In place of calculations or measurements, all entries below give a machine-learned model's estimate of what the named method would yield. Some random noise has been added.

With exchange and correlation described by ML-estimated r2SCAN+rVV10, the work of separation after relaxation for In(101) in contact with ZrO2(210) (polar orthorhombic hafnia structure) across an interface containing H at a dose of 1.2e15 cm^-2 (remark: this method failed a lab check: a work of adhesion's change between two substrates) is 0.32 J/m2.
We consider NiAl(110) on N-ended ε-TaN-type TaN(11-21) with Al impurities at 8.6e14 cm⁻² trapped beneath the film (remark: this method has passed no lab check, and failed one on pairs that react), for which the ML-estimated r2SCAN+rVV10 work of adhesion (energy per area to part the interface into relaxed surfaces, leaving the impurity where the energy is lower) is about 2.86 J/m2.
The work of adhesion (energy per area to part the interface into relaxed surfaces, leaving the impurity where the energy is lower) obtained with ML-estimated r2SCAN for V(110) on Hf-ended SrHfO3(101) (orthorhombic perovskite structure) with 5.3e14 C atoms per square centimetre where the two meet (remark: not checked against measurements) is about 1.5 J/m².
The ML-estimated r2SCAN functional places the bulk-to-interface segregation energy for the CuAl2 (relaxed from COD 9012196)/Ge(110) interface with the N_i defect (remark: an idealized interface) at -4.31 eV.
If you need the segregation energy (dopant energy at the best interface site minus that inside the semiconductor) for a single Cr interstitial at the interface that Si(001) forms with amorphous Al2Ti2O7 (remark: an idealized interface; a learned potential made the glass), ML-estimated r2SCAN gives -0.09 eV.
Note on an extra Co atom between lattice sites directly beside Cl occupying one Si site in silicon: defect-pair binding energy (all species neutral, positive for attraction) with ML-estimated HSE06 is 1.99 eV.
Within ML-estimated HSE06, the neutral-pair binding energy (positive when the pair is more stable than its separate neutral parts) for the Nb_Ge substitutional defect as a nearest neighbour of the F interstitial in SiGe (F-43m) comes to 2.2 eV.
Within the ML-estimated HSE06 approximation, the binding energy for an added Ta atom on top of the layer in the first coordination shell of Se substituting for S in monolayer WS2 (remark: all defects neutral) takes the value about -1.0 eV.
We consider S at a site normally held by Se immediately neighbouring one C atom in place of a host Se atom in monolayer MoSe2, for which the ML-estimated HSE06 pairing energy (isolated neutral defects minus neutral pair, positive if bound) is 0.6 eV.
